Approximate values: calculated results with some random noise added.

If you need the E_seg (from bulk Si) for an interstitial F atom at the GaP-on-Si(001) interface (1.69·10¹⁴ at./cm²), approximate DFT-r2SCAN gives about -0.49 eV.
Here the pair binding energy for H_i′ + H_i• ⇌ (H_i-H_i)× (isolated defects minus complex) for the complex formed by a hydrogen interstitial defect and a hydrogen interstitial defect in sinoite (disilicon dinitride oxide) is given by approximate DFT-HSE06 as about 3.4 eV.
Approximate DFT-HSE06 puts the metastable E_CBM - E(2-/-) for N on O's site next to interstitial H in cubic Sc2O3 (Ia-3) at about 2.44 eV.
Based on approximate dielectric-dependent hybrid with spin–orbit coupling, the CBO (second layer − the first layer) for the β-AlGaO3/β-Al1.5In0.25Ga0.25O3 heterojunction, pseudomorphic on β-AlGaO3(001) is estimated at about 0.03 eV.
We consider As in place of Ge or Si at the interface of Si0.5Ge0.5 on Ge(001) (0.78×10¹⁴ per cm²) (remark: the alloy is an ordered stand-in), for which the approximate DFT-r2SCAN E_seg (relative to bulk Si0.5Ge0.5) is about 0.0 eV.
For N on O's site next to N on O's site in rhombohedral LaAlO3 (R-3c), approximate DFT-HSE06 gives the E(+/2+) - E_VBM as 2.35 eV.
